Estimates, from a fitted model

For each compound: ML-estimated band gap [eV]; ML-estimated Debye temperature θ_D [K]; ML-estimated static dielectric constant; ML-estimated formation enthalpy [eV/atom]; ML-estimated coefficient of thermal conductivity [W/(m K)]
Ge3 Mg1 Se8 Tl2 = 1.8 169 15.8 -0.52 0.50
CsCrI0.98N2.02 (Pnma) = 1.7 167 8.6 -0.59 1.6
Al0.1Ga0.9P = 2.3 443 11.0 -0.54 28
SbP2N3SI10 = 1.7 112 10.1 -0.01 0.75
GaN0.9997C0.0003 = 3.4 636 9.4 -0.75 180
Al1 Eu3 P3 = 0.72 276 16.1 -1.34 1.8
H9 Li2 Re1 = 5.0 367 7.9 -0.20 2.6
CdSe0.13S0.87 = 2.2 210 9.1 -0.77 5.0
Ga0.99In0.01CuSe2 = 1.6 263 10.5 -0.58 4.9
Tb2SO6 = 6.5 400 11.8 -3.05 3.4
Ba2 O1 S6 Si2 Zn1 = 4.2 279 8.4 -1.77 1.2
GaN0.94As0.06 = 2.7 605 10.3 -0.67 46
IrSe3Cl11 = 2.2 149 4.86 -0.48 1.0
Sc0.7Y0.3N = 1.3 747 54 -2.08 10
In2CuSe3Cl0.06I0.94 = 1.4 179 10.4 -0.57 1.2
Zn0.14Mn0.86GeN2 = 2.7 526 11.6 -0.40 12